Values estimated by a neural network for materials that may not exist:

[ML-HSE06 with spin–orbit coupling] GaAs/Zn₀.₈₇₅Cd₀.₁₂₅S₀.₀₆₂₅Se₀.₉₃₇₅ heterostructure, strained to GaAs (001) (remark: this method failed a lab check): ΔE_v (GaAs relative to Zn₀.₈₇₅Cd₀.₁₂₅S₀.₀₆₂₅Se₀.₉₃₇₅) = 0.88 eV
[ML-DFT (r2SCAN)] monoclinic CuNiHf (P2/m), (001) slab: electron work function = 4.59 eV
[ML-r2SCAN+U] monoclinic Lu₂NiO₅ (C2/m), neutral vacant oxygen site (Va_O), O-rich: E_form = 1.37 eV
[ML-DFT (r2SCAN)] KAlBi (Immm), (001) surface: electron work function = 1.67 eV
[ML-DFT (r2SCAN)] orthorhombic Pt₆Cu₅Mn (Immm): free-carrier plasma frequency = 4.61 eV
[ML-r2SCAN+rVV10] 1L GaS contacted by Cu(100): unrelaxed work of separation W_sep = 0.71 J m⁻²
[ML-DFT (r2SCAN)] crystalline WN/a-HfSiO₄ gate stack (remark: a learned potential made the glass): unrelaxed work of separation = 1.38 J m⁻²
[ML-r2SCAN+rVV10 with HSE06 band edges] MgTe (P6422), Li on Mg's site (remark: further charges may be stable): acceptor level (0/−) above E_v = 0.29 eV
[ML-DFT (r2SCAN)] tetragonal Au₃Pt₉Bi₂Ag₂ (P4/mmm), neutral vacant gold site (Va_Au), Au-rich: E_form = 0.57 eV
[ML-r2SCAN+rVV10 with HSE06 band edges] cubic Nb₃Ge(111) contact on rhombohedral MgSiN₂(011̄2) (remark: this method failed a lab check): n-SBH = 2.71 eV
[ML-DFT (r2SCAN)] amorphous Zn71Zr22W7 oxide (remark: a learned potential made the glass): static relative permittivity = 17.0
[ML-DFT (r2SCAN)] a-SiYAlOxNy (Si:Y:Al = 65:19:16, O:N = 73:27) (remark: a learned potential made the glass): predicted E_g including tail states = 3.68 eV